Estimated by a model fitted to DFT

formula; method; remark; work of separation [J/m2]
cubic CoGa (110) deposited on cubic Cu (100); surrogate r2SCAN+rVV10; -; 3.21
cubic LaRu2 (110) deposited on monoclinic LaTaO4 (100); surrogate r2SCAN+rVV10; this method failed a lab check: work of separation; 1.61